This document contains no calculations or measurements, only machine-learned estimates of what each named method would give. Some random noise has been added.

Result for interstitial gold at the junction of Ti₃Cu₄ and silicon(110) (remark: an idealized interface), ML-estimated r2SCAN level, interface segregation energy (lowest-energy interface site minus semiconductor bulk site): about -3.2 eV.
Here the complex binding energy (positive if bound) for neutral pair from neutral constituents for a pair made of a substitutional Te impurity and a Ta interstitial (Te_Ge–Taᵢ) in Ge is given by ML-estimated HSE06 as 0.9 eV.
Turning to a complex of a Na interstitial and an Au interstitial (Na_{i}–Au_{i}) in monoclinic Ga2O3, the ML-estimated HSE06 E_bind for neutral pair from neutral constituents (positive if bound) amounts to 1.93 eV.
Applied to the vacancy-dopant cluster Sn2V in diamond cubic elemental silicon (Fd-3m) after capturing nitrogen at an interstitial site, ML-estimated HSE06 gives the sequential binding energy (energy with which the preformed neutral cluster holds one further neutral interstitial) as 3.4 eV.
Note on an interface holding boron impurities at 1.1e15 cm⁻² between AgMg(110) and CuAl2-structured ditungsten boride (101) (remark: not checked against measurements): relaxed separation energy per unit area with ML-estimated r2SCAN is about 2.1 J m⁻².
Q: What is the ML-estimated HSE06 complex binding energy (neutral pair from neutral constituents, positive = bound) for the Zr_i-S_i complex in zinc-blende SiGe (chemically ordered alloy)? A: 1.4 eV.
The ML-estimated HSE06 data give the interstitial detachment energy (cost of moving the added interstitial far from the cluster, all species neutral) for an interstitial cobalt atom held at a vacancy decorated with four C on adjacent substitutional sites in diamond-cubic Ge (Fd-3m) as about 2.0 eV.
For a defect pair of the Ru interstitial and Al on a lattice site in Si, the Eb (neutral pair from neutral constituents, energy cost of separating the pair) expected from ML-estimated HSE06 is about 1.4 eV.
ML-estimated r2SCAN puts the separation energy per unit area (after relaxation, impurity kept on the side that minimizes the energy) for a film of palladium(111) on spinel-structured magnesium aluminate (001) with 5.4 fluorine atoms per square nanometre at the interface (remark: not checked against measurements) at about 0.9 J m⁻².
Modelling a layer of platinum(111) on a substrate of antifluorite-structured lithium oxide (111) with 4.8 manganese atoms per square nanometre sandwiched between them (remark: not checked against measurements) with ML-estimated r2SCAN, one finds that the relaxed adhesion energy (work per area to split the interface, minimized over which surface keeps the impurity) is 1.83 J m⁻².
The short answer is that the ML-estimated HSE06 association energy for neutral pair from neutral constituents (positive means attraction) for a Pd–Au defect pair (Pd_{Ge}–Au_{Ge}) in zinc-blende Si0.5Ge0.5 (an ordered alloy) is 0.3 eV.
Within the ML-estimated r2SCAN+rVV10 approximation, the relaxed work of adhesion for the nickel(001)-on-rutile-structured ruthenium dioxide (110) interface carrying fluorine at a coverage of 2/3 ML (remark: this method has passed no lab check, and failed one on pairs that react) takes the value 1.1 J m⁻².
